Surrogate-model predictions for real and hypothetical materials (not calculations):

formula	symmetry	theory	static k value
K1 Sb1	C2/m	ML-r2SCAN meta-GGA	10.8
Cd2 Ga2 O5	Pbca	ML-r2SCAN meta-GGA	11.7
Al1 Rh1 Se3	P6<sub>1</sub>	ML-r2SCAN meta-GGA	11.5
GaGeH<sub>3</sub>CO<sub>3</sub>	R-3	ML-r2SCAN+U and HSE06	4.78